Crystal  Space group  Theory  Result
triclinic Fr₂NaGdI₆  P1̄  ML-r²SCAN+rVV10  predicted band gap with spin-orbit coupling 2.52 eV
La8Ag4Ru3Rh  Fm-3m  ML-DFT (r2SCAN)  lowest plasmon 10.7 eV